Surrogate-model predictions

crystal	theory	work of separation [J/m²]
film of cubic SiGe(110) on tetragonal Dy2O2Te(103)	estimated r²SCAN+rVV10	1.2